A fitted model's guesses for possibly hypothetical materials (not simulated directly).

Within ML-HSE06+SOC, the In0.1875Ga0.8125As0.0625Sb0.9375/AlAsSb (Sb fraction 0.6875) heterojunction, strained to GaSb (110) (remark: this method failed a lab check) is found to have a VBO (In0.1875Ga0.8125As0.0625Sb0.9375 − AlAs0.3125Sb0.6875) of 0.59 eV.

Within ML-r²SCAN+U, Mn3TaO8 in I4/mmm is found to have a compression modulus of 222 GPa.

Within ML-r2SCAN, amorphous Fe72Zr24Si4 (remark: a learned potential made the glass; the modulus is about 15% above a fully relaxed glass's) is found to have an elastic modulus of 117 GPa.

Within ML-r²SCAN+rVV10, amorphous Ag9Se53S32Zn6 (remark: a learned potential made the glass) is found to have an energy of formation from the elements of 0.05 eV per atom.

Within ML-r2SCAN, the aluminum–chromium anti-site defect pair in LaCr2Al20 in Fd-3m (charge: 0) is found to have a site-exchange energy for two neighboring atoms of 1.53 eV.

bilayer VAgP2Se6 was studied in ML-r²SCAN+rVV10 (remark: this method failed a lab check), where its work of separation equals 0.263 J/m².

BaAl3 in P63/mmc was studied in ML-r2SCAN, where its room-temperature resistivity equals 37.4 μΩ cm.

Within ML-r²SCAN+rVV10, BL Pd5AlI2 (remark: this method failed a lab check) is found to have a work of separation of 0.385 J/m².